Estimates, from a fitted model

Each compound, then its ML-estimated elastic constant C44 [GPa]
Cr₀.₈₃Fe₀.₁₇ 110
Fe3Sb3.4Te3.6 65
SbSn3 (P63/mmc) 18
Nb3.81Ge0.19 26
K₄CoSn₆Br₁₈ 7.7
K₃Mg₂Zn₂Sb₃F₂₀ 19
C₀.₈B₀.₂ 210
Ag0.78Sb0.22 20